Estimates for ideal, clean interfaces

crystal & theory & separation work [J m⁻²] \\
\hline
film of SrN$_2$O$_6$ (100) (Pa$\bar{3}$) on Cu$_2$HgGeS$_4$ (001) (I$\bar{4}$2m) & estimated r²SCAN+rVV10 & 0.28 \\
Fm-3m CaSe(100) on I41/amd LuPO4(110) & estimated r²SCAN+rVV10 & 0.55 \\